Surrogate-model predictions

When the Cl-Cl pair (Cl_C–Clᵢ) in 4H-SiC is calculated with ML-HSE, the E_bind (Cl_C× + Clᵢ′ -> (Cl_C-Clᵢ)′, positive means attraction) is 1.29 eV.
When the P-Sn pair (P_Hf–Sn_Hf) in monoclinic HfO₂ in #14 is calculated with ML-predicted HSE, the E_bind (P_Hf• + Sn_Hf× -> (P_Hf-Sn_Hf)•, positive means attraction) is 0.28 eV.